Cu2SiTe3 (space group Imm2) by ML-r2SCAN → Drude plasma energy ħΩ_p 1.1 eV
LaCo3Si8Tc (space group C2) by ML-r2SCAN → Drude plasma energy ħΩ_p 2.2 eV
Sn3PdSr3 (space group C2/m) by ML-r2SCAN → Drude plasma energy ħΩ_p 2.6 eV
MgPd6Au (space group P4/mmm) by ML-r2SCAN → Drude plasma energy ħΩ_p 5.4 eV
Pt6Ag2SiB (space group R-3m) by ML-r2SCAN → Drude plasma energy ħΩ_p 4.6 eV
SnCuPd6 (space group I4/mmm) by ML-r2SCAN → Drude plasma energy ħΩ_p 5.2 eV
Zr4Hf9As4C5 (space group I-4m2) by ML-r2SCAN → Drude plasma energy ħΩ_p 2.6 eV
BaBi5 (space group Cmmm) by ML-r2SCAN+rVV10 → Drude plasma energy ħΩ_p 5.0 eV